* Bi$_2$ZnHgO$_6$ (P4$_2$/m, #84): ML-r²SCAN+U hole mass 2.92 m_e
* AgAu$_4$Zn$_2$Al (R$\bar{3}$m, #166): ML-r²SCAN shear modulus 21.6 GPa